Surrogate-model predictions

crystal & theory & work of separation [J/m²] \\
\hline
fcc Au (111) on top of hexagonal Hf$_5$Ge$_3$ (0001) & ML-predicted r2SCAN+rVV10 & 3.71 \\